# Values estimated by a neural network for possibly hypothetical materials

Calculations on Sr3La2Ni4FeO15 (P1, #1) with ML-r²SCAN+U yield a logarithmic volume derivative of the magnetic moment of 0.48.

With ML-r2SCAN meta-GGA, we obtain for Y6InSiNi4 (P4/mmm) a logarithmic volume derivative of the magnetic moment of 4.12.

With ML-r2SCAN meta-GGA, we obtain for Ba2SrCu2HgO6 (P4/mmm) a logarithmic volume derivative of the magnetic moment of 0.20.

Calculations on CuMnSrSe4 (P-4m2, #115) with ML-r2SCAN meta-GGA yield a logarithmic volume derivative of the magnetic moment of 0.49.

Calculations on La2MnPt4Sn3 (P-4m2, #115) with ML-r2SCAN meta-GGA yield a logarithmic volume derivative of the magnetic moment of 0.32.

Calculations on MnFeAsO6 (P4_2nm, #102) with ML-r²SCAN+U yield a logarithmic volume derivative of the magnetic moment of 0.27.

Calculations on CoRh6Ni (P4/mmm, #123) with ML-r2SCAN meta-GGA yield a logarithmic volume derivative of the magnetic moment of 0.90.

With ML-r2SCAN meta-GGA, we obtain for NbV2Sn (P4/mmm, #123) a logarithmic volume derivative of the magnetic moment of 2.73.

Calculations on RbKCeCl6 (P-31c, #163) with ML-r²SCAN+rVV10 yield a logarithmic volume derivative of the magnetic moment of -0.04.

With ML-r²SCAN+U, we obtain for MgMn6SiO12 (I41/acd) a logarithmic volume derivative of the magnetic moment of 0.21.

With ML-r2SCAN meta-GGA, we obtain for Sc4VO (C2/c) a logarithmic volume derivative of the magnetic moment of 1.11.

With ML-r2SCAN meta-GGA, we obtain for Eu3Al2 (C2/c) a logarithmic volume derivative of the magnetic moment of 0.05.

With ML-r2SCAN meta-GGA, we obtain for Ni2Fe3Ga (R-3m, #166) a logarithmic volume derivative of the magnetic moment of 0.69.

Calculations on Sr7Ru6O21 (R3, #146) with ML-r2SCAN meta-GGA yield a logarithmic volume derivative of the magnetic moment of 0.27.

With ML-r2SCAN meta-GGA, we obtain for AlFeZn (P-62m, #189) a logarithmic volume derivative of the magnetic moment of 1.10.

Calculations on YbMn4In8 (I4/mmm) with ML-r2SCAN meta-GGA yield a logarithmic volume derivative of the magnetic moment of 0.63.

With ML-r²SCAN+U, we obtain for ZnMnTeO6 (P312, #149) a logarithmic volume derivative of the magnetic moment of 0.27.

With ML-r2SCAN meta-GGA, we obtain for Ra3VO6 (P4/mnc, #128) a logarithmic volume derivative of the magnetic moment of 0.22.

With ML-r2SCAN meta-GGA, we obtain for TiMnV2Ir2Al2 (C2, #5) a logarithmic volume derivative of the magnetic moment of 2.18.

With ML-r2SCAN meta-GGA, we obtain for La3HoCu2O8 (P4mm, #99) (remark: 4f moments left out) a logarithmic volume derivative of the magnetic moment of 0.21.

Calculations on CoPdP (P4_2/mnm, #136) with ML-r2SCAN meta-GGA yield a logarithmic volume derivative of the magnetic moment of 7.55.

With ML-r²SCAN+U, we obtain for Ca3Zn2Fe(CO3)6 (P-1, #2) a logarithmic volume derivative of the magnetic moment of -0.01.

Calculations on V2S9 (C2/c, #15) with ML-r²SCAN+rVV10 yield a logarithmic volume derivative of the magnetic moment of 0.56.

With ML-r2SCAN meta-GGA, we obtain for IrPt2Zn5 (I4/mmm, #139) a logarithmic volume derivative of the magnetic moment of 2.46.

With ML-r2SCAN meta-GGA, we obtain for Zr3Mn2Cu (P4/mmm, #123) a logarithmic volume derivative of the magnetic moment of 0.95.

Calculations on LaCrIrO6 (P-31c) with ML-r²SCAN+U yield a logarithmic volume derivative of the magnetic moment of 0.46.

With ML-r²SCAN+rVV10, we obtain for Rh10Os4Cl17 (P-1, #2) a logarithmic volume derivative of the magnetic moment of 1.01.

With ML-r2SCAN meta-GGA, we obtain for Mn2Co2RhPtAl2 (P-4m2, #115) a logarithmic volume derivative of the magnetic moment of 0.49.

With ML-r2SCAN meta-GGA, we obtain for Hf3Co3Ge2B (P4mm, #99) a logarithmic volume derivative of the magnetic moment of 2.31.

With ML-r2SCAN meta-GGA, we obtain for Fe4PtSr3 (I4/mmm, #139) a logarithmic volume derivative of the magnetic moment of 0.37.

Calculations on BaY2CoS5 (I4/mcm, #140) with ML-r2SCAN meta-GGA yield a logarithmic volume derivative of the magnetic moment of 0.13.

With ML-r2SCAN meta-GGA, we obtain for Ru6Ge2P (P-62m, #189) a logarithmic volume derivative of the magnetic moment of 4.91.